Surrogate-model predictions

formula; case; theory; binding energy (positive if they attract) (between neutral defects) [eV]
monoclinic HfO2; nearest-neighbor pair of Zr on the Hf site and a P atom occupying an O site; estimated HSE06; 0.06